Neural-network predictions for known or invented materials

* Ba5Hf3Rh4SrZn5 (P3m1): ML-r²SCAN bare plasma frequency ωpl 2.39 eV
* Fe12Hf2Mg3Mo3 (Pnma): ML-r²SCAN bare plasma frequency ωpl 1.96 eV
* CGaSr3 (P4/mbm): ML-r²SCAN bare plasma frequency ωpl 2.43 eV
* Pt2SnTe (P63/mmc): ML-r²SCAN, from the Fermi surface mean plasma energy ħω_p 5.41 eV
* NbVW4 (P4/mmm): ML-r²SCAN, from the Fermi surface mean plasma energy ħω_p 6.55 eV
* Au4BeCu (P4/mmm): ML-r²SCAN bare plasma frequency ωpl 8.03 eV
* Ca3PdZn3 (C2/m): ML-r²SCAN bare plasma frequency ωpl 3.63 eV
* CoSiTi (P-3m1): ML-r²SCAN, from the Fermi surface mean plasma energy ħω_p 2.09 eV